Machine-learning estimates, not calculations

Calculations on a Ti_Zn substitution beside magnesium on the zinc site in crystalline InGaZnO4, with Ga and Zn ordered in rows with estimated HSE06 yield a binding energy with pair and constituents neutral of 0.05 eV. With ML-predicted HSE06, we obtain for the nearest-neighbour pair of the Te_O substitutional defect and La substituting for Zr in ZrSiO4 (I41/amd) (remark: shallow levels aren't counted) a ε(+1/0) referenced to the valence band edge of 2.08 eV. With surrogate HSE06, we obtain for K at a site normally held by C and an extra Mn atom between lattice sites on neighbouring sites in 4H-SiC (remark: shallow levels aren't counted) a transition level above valence band (+2/+1) of 0.8 eV. With surrogate HSE06, we obtain for a complex of a Ni atom at an interstitial site and an extra, interstitial O atom in m-HfO2 a binding energy for Ni_i(0) + O_i(-2) → Ni_i–O_i(-2) of 0.53 eV. With ML-estimated HSE06, we obtain for In at a site normally held by Sc and H at an interstitial site on neighbouring sites in cubic Sc2O3 (Ia-3) a charge-conserving binding energy for In_Sc(-2) + H_i(-1) → In_Sc–H_i(-3) of -0.36 eV. With ML-predicted HSE06, we obtain for a Zn_Al substitution paired with a Cl_i interstitial in α-Al2O3 (R-3c) a binding energy (positive if they attract) (Zn_Al(+1) + Cl_i(+2) → Zn_Al–Cl_i(+3)) of 0.18 eV. Calculations on La_Si with a neighbouring V_Si carrying total charge +1 in Si (Fd-3m) (diamond-cubic) with surrogate r2SCAN yield a diffusion barrier of 2.81 eV. Calculations on a nearest-neighbor pair of a N_i interstitial and a Ca_Ti substitution in tetragonal SrTiO3 with estimated HSE06 (remark: shallow levels aren't counted) yield a thermodynamic charge transition level (+1/0) from the valence band of 0.82 eV.